Machine-learning estimates, not calculations

We ran surrogate HSE06 on the complex formed by substitutional beryllium on the hafnium site and the copper interstitial in monoclinic HfO2 (remark: shallow levels aren't counted) and found that its ε(-/0) − Ev is 3.13 eV. When the complex formed by substitutional iron on the aluminum site and substitutional antimony on the aluminum site in α-Al2O3 (space group R-3c, No. 167) is calculated with ML-estimated HSE06 (remark: shallow levels aren't counted), the ε(2+/3+) − Ev is 0.23 eV. When Be on Si's site next to interstitial O in α-quartz SiO2 (space group P3221) is calculated with estimated HSE06 (remark: shallow levels aren't counted), the ε(2-/-) − Ev is 4.53 eV. We ran estimated HSE06 on a vacancy of Si next to interstitial Na in 4H-SiC (space group P63mc) (remark: shallow levels aren't counted) and found that its ε(3-/2-) − Ev is 2.48 eV. We ran ML-estimated HSE06 on the complex formed by substitutional boron on the zirconium site and a zirconium vacancy in HfZrO4 (space group Pc, No. 7) (ordered alloy phase) (remark: shallow levels aren't counted) and found that its ε(2-/-) − Ev is 1.76 eV.